## LuPu2Ta2Ir3Pt (space group R-3m)
ML-GGA-PBEsol results
density: 17.7 g/cm³

## MnSiO4 (space group P3m1, No. 156)
ML-r²SCAN+U results
highest longitudinal phonon frequency at gamma: 1017 cm-1

## Ag3NbSe2S2 (space group Cmm2, No. 35), F incorporated on the S sublattice (F_S), growth conditions giving the lowest defect formation energy
ML-r²SCAN+rVV10 with HSE06 band edges results
remark: further charges may be stable
formation energy with Fermi level at valence band top (charge +1): 1.25 eV

## V(C2Sr5)2(SO4)2 (space group P-1)
ML-r²SCAN+U+rVV10 results
Curie Weiss temperature: -3 K

## Be3Si2P3N7 (space group Pm-3m, No. 221)
ML-r²SCAN results
hole density of states mass: 2.77 m_e

## CaHo3Cu4Te4S4 (space group Pbam)
ML-r²SCAN+rVV10 and r²SCAN results
hole polaron binding: 24.3 meV

## MgZrGeMoAs2O11 (space group R3, No. 146)
ML-r²SCAN results
hole density of states mass: 10.1 m_e

## Sr6La3MgZn4Cu5 (space group P4mm)
ML-r²SCAN results
sunlight absorbed by an opaque piece: 36.3 %

## InAs (space group P6_3mc, No. 186), Cr incorporated on the In sublattice (Cr_In)
ML-r²SCAN, against HSE06's band edges results
defect's deepest level, from the nearer band edge: 0.155 eV

## Sc2Cr3O12 (space group C2/c, No. 15)
ML-r²SCAN results
elastic constant (C66): 30.9 GPa

## Sr2Pt3Al (space group Fmmm, No. 69)
ML-r²SCAN results
reflectance (dip in reflectance): 42.8 %

## Bi5GaSi6O21 (space group C2, No. 5)
ML-r²SCAN results
cohesive energy with spin-orbit coupling: 5.26 eV/atom

## RbEuS2 (space group P-3, No. 147)
ML-r²SCAN results
spin polarisation of current: 100 %

## BaBi6O (space group R-3m, No. 166)
ML-r²SCAN results
elastic constant (C44): 13.6 GPa

## Cu2AsF (space group P1, No. 1)
ML-r²SCAN+rVV10 results
mean interband ε2 from 800 to 2500 nm: 23.6

## Lu2ZnS4 (space group Pnma)
ML-HSE results
volume: 23.0 Å³ per atom